{"formula": "Co7 Cu16 Sn1 Ti48", "sg": "P4mm, #99", "xc": "ML-r2SCAN", "resistivity times mean free path along best axis [×10⁻¹⁶ Ω m²]": 17.2}
{"formula": "Bi2 Ir1 O7", "sg": "C2/m, #12", "xc": "ML-r2SCAN", "resistivity times mean free path along best axis [×10⁻¹⁶ Ω m²]": 44.9}
{"formula": "Ca3 Ge7 Mn2", "sg": "Cmmm, #65", "xc": "ML-r2SCAN", "resistivity times mean free path along best axis [×10⁻¹⁶ Ω m²]": 17.1}
{"formula": "Pd1 Sc6 Se2", "sg": "P-62m, #189", "xc": "ML-r2SCAN", "resistivity times mean free path along best axis [×10⁻¹⁶ Ω m²]": 11.3}
{"formula": "Co5Rh", "sg": "Cmmm", "xc": "ML-r2SCAN", "resistivity times mean free path along best axis [×10⁻¹⁶ Ω m²]": 6.75}
{"formula": "PdIn6Bi2", "sg": "P-62m", "xc": "ML-r2SCAN+rVV10", "resistivity times mean free path along best axis [×10⁻¹⁶ Ω m²]": 14.5}
{"formula": "Al1 C4 Po1 Ta2 Ti4", "sg": "P63/mmc, #194", "xc": "ML-r2SCAN", "resistivity times mean free path along best axis [×10⁻¹⁶ Ω m²]": 16.8}
{"formula": "Si4AsS3", "sg": "I4/mmm", "xc": "ML-r2SCAN+rVV10", "resistivity times mean free path along best axis [×10⁻¹⁶ Ω m²]": 14.3}